{"formula": "BaAu2SiSeS3", "sg": "P1", "xc": "ML-r2SCAN+rVV10", "Ranganathan–Ostoja-Starzewski anisotropy index": 2.06}
{"formula": "LaRh2Cu", "sg": "R-3m", "xc": "ML-r2SCAN", "Ranganathan–Ostoja-Starzewski anisotropy index": 1.18}
{"formula": "La6PdGe2", "sg": "P-62m", "xc": "ML-r2SCAN", "Ranganathan–Ostoja-Starzewski anisotropy index": 0.247}
{"formula": "Co3In2Ge2", "sg": "C2/m", "xc": "ML-r2SCAN", "Ranganathan–Ostoja-Starzewski anisotropy index": 0.54}